Estimated by a model fitted to DFT

When barium molybdate (001) covered by lead(100) is calculated with estimated r²SCAN+rVV10 (remark: this method failed a lab check: work of separation), the interfacial work of separation is 0.33 J/m2. When nickel monosilicide (210) with a silver(001) overlayer is calculated with estimated r²SCAN+rVV10 (remark: this method has passed no lab check, and failed one on pairs that react), the interfacial work of separation is 2.24 J/m2. When Ba3Nb2O8(01-12) covered by iron(II,III) oxide (110) is calculated with estimated r²SCAN+rVV10 (remark: this method failed a lab check: work of separation), the interfacial work of separation is 1.27 J/m2. When dihafnium sulfide (0001) covered by tin(101) is calculated with estimated r²SCAN+rVV10, the interfacial work of separation is 3.24 J/m2. When hafnium diboride (10-11) covered by Ti3B4(001) is calculated with estimated r²SCAN+rVV10, the interfacial work of separation is 3.48 J/m2. When sodium selenide (111) covered by cubic cadmium sulfide (100) is calculated with estimated r²SCAN+rVV10, the interfacial work of separation is 0.74 J/m2. We ran estimated r²SCAN+rVV10 on barium zincate (01-12) covered by InGaO3(11-20) and found that its interfacial work of separation is 1.82 J/m2. When lanthanum gallate (120) with a copper(111) overlayer is calculated with estimated r²SCAN+rVV10 (remark: this method failed a lab check: a work of adhesion's change between two substrates), the interfacial work of separation is 1.1 J/m2. We ran estimated r²SCAN+rVV10 on LaRh2(110) covered by LuIr2(110) and found that its interfacial work of separation is 4.79 J/m2. When rhodium monotelluride (10-10) covered by zirconium tritelluride (001) is calculated with estimated r²SCAN+rVV10, the interfacial work of separation is 0.39 J/m2. When barium magnesium tungstate (100) covered by tungsten diselenide (0001) is calculated with estimated r²SCAN+rVV10, the interfacial work of separation is 0.49 J/m2. We ran estimated r²SCAN+rVV10 on P42/mnm CrO2(100) on I4/mcm Zr2Si(101) and found that its interfacial work of separation is 3.47 J/m2. We ran estimated r²SCAN+rVV10 on cadmium fluoride (111) covered by chromium monoboride (111) (remark: this method failed a lab check: work of separation) and found that its interfacial work of separation is 0.91 J/m2. When disilicon dinitride oxide (110) covered by NbPd3(101) is calculated with estimated r²SCAN+rVV10 (remark: this method failed a lab check: work of separation), the interfacial work of separation is 3.14 J/m2. We ran estimated r²SCAN+rVV10 on magnesium oxide (100) covered by bismuth disulfide (10-1) and found that its interfacial work of separation is 0.48 J/m2. When Fm-3m ErAs(100) on P63/mmc BN(0001) is calculated with estimated r²SCAN+rVV10 (remark: this method failed a lab check: work of separation), the interfacial work of separation is 0.39 J/m2.